ML estimates for real and hypothetical materials (not first-principles results):

Sr2Sc6Zn3Os3Ru9 in P4/mmm by ML-r2SCAN → plasma frequency 3.9 eV
Nb13GaCuPd6 in C2/m by ML-r2SCAN → plasma frequency 3.2 eV
Y3Zn in #136 by ML-r2SCAN → plasma frequency 1.7 eV
Ti12NbZn3Ga19Ni5 in #47 by ML-r2SCAN → plasma frequency 2.4 eV
Ca4Co7Ni4B3 in #71 by ML-r2SCAN → plasma frequency 2.3 eV
BiZr4Sb12 in #47 by ML-r2SCAN → plasma frequency 3.0 eV
PuRuB2 in #62 by ML-r2SCAN → plasma frequency 1.3 eV
Eu2Au3Ga2 in #63 by ML-r2SCAN → plasma frequency 2.7 eV